Estimates, from a fitted model

Columns: ML-estimated coefficient of thermal conductivity [W/(cm K)]; ML-estimated volume modulus [GPa]
Mn5.79Ni3.21Te8 is 0.063, 42.8
La3Se4S12F is 0.0091, 28.5
Cu1 Ni2 S2 is 0.111, 109
Al1 F8 Li2 Y1 is 0.0346, 81
Ag3 Bi3 O6 S3 Tb2 is 0.0089, 70
K2ZrTeO6 is 0.064, 149
Rb2Co6O7 is 0.0317, 62
Sc0.1479Ca2.8101Mn0.003Co0.099Ga1.94Ir3O12 is 0.0356, 154
Ni0.01O3Pr1.99 is 0.0294, 134
Au1 O3 Sc1 is 0.065, 155
NaDyTe2 is 0.0167, 31.4
Ba2Si7Ni12 is 0.140, 129
Ca2 Hf1 Se4 is 0.0146, 50
As1 Ir1 Zr1 is 0.054, 192
Gd0.98Co0.02VO4 is 0.079, 125
trigonal Te2 Yb1 Zn2 [P-3m1, no. 164] is 0.0151, 43.9
Ge0.96Sn0.04V4S8 is 0.0214, 82
Cr5SbPd2 is 0.0436, 133
KSb2F11 is 0.0170, 15.8
CsY(WO4)2 is 0.0252, 102
Ti0.63Nb0.37 is 0.127, 122
tetragonal Sb18 Sc11 [I-42d, no. 122] is 0.130, 67
CuSb0.22Bi0.78S2 is 0.0055, 51
Cd0.48Zn0.52Te is 0.0287, 44.7